Surrogate-model predictions

[ML-r2SCAN+rVV10] P6/mmm YCu5(0001) on Cmcm CaTi2O4(001): work of separation = 2 J/m²
[ML-r2SCAN+rVV10] HfGe2(010) (Cmcm)/HgIn(01-12) (R-3m) interface: work of separation = 1.6 J/m²
[ML-r2SCAN+rVV10] P63/m Nb3Se4(10-10) on P-4m2 AlInP2(100) [zincblende (110)] (remark: this method failed a lab check: work of separation): work of separation = 1.1 J/m²
[ML-r2SCAN+rVV10] LaMg2(100) (Fd-3m)/ZrCoBi(100) (F-43m) interface (remark: this method failed a lab check: work of separation): work of separation = 2.1 J/m²